Values estimated by a neural network for real and hypothetical materials

[ML-HSE06 + spin-orbit coupling] In0.0625Al0.4375Ga0.5N–AlGaN (Al fraction 0.1875) heterointerface on In0.1875Ga0.8125N(10−10) (remark: this method failed a lab check): E_v(In0.0625Al0.4375Ga0.5N) - E_v(Al0.1875Ga0.8125N) = -0.11 eV
[ML-DFT-r2SCAN] Ca4MgSi2N6 (Fddd, no. 70): CBM effective mass = 0.56 m_0